Estimates, from a fitted model

ML-estimated band gap energy [eV]:
MnS<sub>0.03</sub>Se<sub>0.97</sub> = 3.03
Ba<sub>2</sub>LaAg<sub>5</sub>Se<sub>6</sub> (barium lanthanum silver selenide) (C2/m) = 1.59
BiS<sub>0.5</sub>O<sub>0.5</sub>Br = 1.93
RbV<sub>3</sub>ZnO<sub>9</sub> (rubidium vanadium zinc oxide) (P2<sub>1</sub>/c) = 2.54
SrLuCu<sub>0.85</sub>Ag<sub>0.15</sub>S<sub>3</sub> = 2.53
FeCu<sub>0.2</sub>Ca<sub>0.8</sub>O<sub>2</sub> (iron copper calcium oxide) = 1.66
K<sub>1.9</sub>Rb<sub>0.1</sub>Hg<sub>3</sub>Sn<sub>2</sub>Te<sub>8</sub> = 1.06
Rb<sub>3</sub>Er<sub>3</sub>Sb<sub>4</sub>Te<sub>12</sub> = 0.77